Compound & Symmetry & System & Theory & VBM depth below vacuum [eV] \\
\hline
SnSi$_{9}$C$_{10}$ & P3m1, no. 156 & (11-20) slab & ML-r²SCAN & 5.41 \\
ScLi$_{5}$Cl$_{8}$ & Cmmm, no. 65 & (110) slab & ML-r2SCAN+rVV10 & 7.54 \\
NaBC$_{4}$N$_{4}$ & P-43m, no. 215 & (110) slab & ML-r²SCAN & 9.19 \\
Ba$_{2}$SiO$_{4}$ & Pc, no. 7 & (010) slab & ML-r²SCAN & 4.33 \\
Sn$_{2}$CuRh$_{2}$ZrHfLi & R3m, no. 160 & (11-20) slab & ML-r2SCAN+rVV10 & 4.09 \\
SrGeTeO$_{6}$ & P312, no. 149 & (0001) slab & ML-r²SCAN & 4.54 \\
InBe$_{3}$N$_{3}$ & Cc, no. 9 & (010) slab & ML-r²SCAN & 5.10 \\
Sc2Zr2O7 & C2/m & (10-1) surface & ML-r²SCAN & 6.84 \\